Approximate values from a learned model for possibly hypothetical materials

With an ML model of an optimally tuned hybrid, we obtain for Ba1 Nb1 O6 Pr1 Sr1 (P-1) (remark: 4f levels left out) an estimated Eg of 5.30 eV.
With ML-r²SCAN+rVV10, we obtain for the (010) surface of Ag2SiSe3 (Imm2) an E_surf of 0.33 J/m2.
With ML-r2SCAN, we obtain for Hg1 Mg2 Te4 Zn1 (I-42m) (temperature: 300) an isotope-pure κph at T = 300 K, averaged over directions (BTE, r2SCAN) of 2.39 W/mK.
Calculations on C5 Cr1 Sc6 (P4_2/n) with ML-LDA yield a G-modulus of 82 GPa.
Calculations on Ba1 Cr10 Se16 (P-1) with ML-r2SCAN yield a formation energy from the elements of -0.96 eV/atom.
With ML-r²SCAN+rVV10 with HSE06 band edges, we obtain for Amm2 BaTiO3(010) grown on P-31m SrSb2O6(10-12) a barrier height for holes going from BaTiO3 to SrSb2O6 of 1.07 eV.
With ML-r2SCAN, we obtain for amorphous HfCaOxNy (Hf:Ca = 87:13, O:N = 56:44) (remark: a learned potential made the glass) an ε(0) of 22.5.
With ML-r²SCAN+rVV10 with HSE06 band edges, we obtain for an I4_1/amd Mo2N(101)/Fm-3m CaS(100) Schottky contact, fit 2 (remark: this method failed a lab check) a Schottky barrier to the conduction band of 0.59 eV.